Machine-learning estimates, not calculations

formula & system & functional & remark & transition level above valence band (+1/0) [eV] \\
\hline
zinc blende indium phosphide & defect pair of a carbon atom occupying a phosphorus lattice site and nickel in an interstitial position & ML-predicted HSE06 & shallow levels aren't counted & 0.6 \\